crystal  symmetry  theory  interband part of Im ε(ω) at a photon energy of 5 eV
Ba2AgAu4Mg3  P-4m2  ML-r²SCAN  4.5
Y2Ga2Si  C2/c  ML-r²SCAN  10
GaCo6Ag5Pt  R-3m  ML-r²SCAN  5.5
OCuPtIr  F-43m  ML-r²SCAN  5.5
YMg4Pd15  P4/mmm  ML-r²SCAN  5.8
LaPd2GaGe  R-3m  ML-r²SCAN  7.8
CaHo2Sc6Ag8  C2/m  ML-r²SCAN  5.3
V3W3Mo2  Immm  ML-r²SCAN  20
Pt6CuGa  Fm-3m  ML-r²SCAN  5.8
Y3Zr6Zn2Ga10Ru3  Cmcm  ML-r²SCAN  10
BaZn9Al4  I4/mcm  ML-r²SCAN  3.2
SrTi2SbAs  P4/nmm  ML-r²SCAN  9
SrMg5Re2  Immm  ML-r²SCAN  3.5
Y8RuGe3S4  C2/m  ML-r²SCAN  7.1
HfSn  I4_1/a  ML-r²SCAN  12
NbFe2Ru4  Immm  ML-r²SCAN  10
Zn3Ge4  R-3m  ML-r²SCAN  5.5
Pt2InSn  Amm2  ML-r²SCAN  8.1
Ga2Ta3Se6  P-6m2  ML-r2SCAN+rVV10  12
Tb2RuAs6  Pbam  ML-r²SCAN  12
Ti2SiZn  R-3m  ML-r²SCAN  10
Mn5Zn6Ni10Bi3  Fmm2  ML-r²SCAN  7.7
Y8RhIn3  P6_3mc  ML-r²SCAN  6.6
CaNi3Si2  Imma  ML-r²SCAN  7.2